Estimated by a model fitted to DFT

We ran estimated r2SCAN+rVV10 on a Cmcm TlI(001)/Pm-3m KTaO3(110) junction and found that its work of interfacial separation is 0.56 J/m^2.